Surrogate-model predictions (not first-principles results):

With ML-r2SCAN+rVV10 with HSE06 band edges, we obtain for Ba3SiO5(110) on top of SnTe(100) a barrier height for electrons going from SnTe to Ba3SiO5 of 2.4 eV.

With ML-r²SCAN, we obtain for Sc4N3 (Cmmm, #65) a small-sphere absorption in water over the 700–1350 nm range of 12 μm²/μm³.

Calculations on Cs3PdF6 (P21/c, #14) with ML-r²SCAN yield a density-of-states mass md* for holes of 21 mₑ.

With ML-r²SCAN, we obtain for Zn3V5 (P4/mmm, #123) a width of the hyperbolic region of 0.00 eV.

With ML-r²SCAN, we obtain for Mg8Co7SnPd5 (P-3m1) a current spin polarization of 64 %.

With ML-r²SCAN, we obtain for NbSnAsP4Pt2 (P4/mmm, #123) an absorptive part of the interband relative permittivity at 0.5 eV of 34.

With ML-r²SCAN, we obtain for CaSnPN (P4/nmm, #129) a spectral reflectance R(λ) at 650 nm of 30 %.

With ML-r²SCAN, we obtain for ZrAu6Sb (P4/mmm, #123) a reflectance dip wavelength of 502 nm.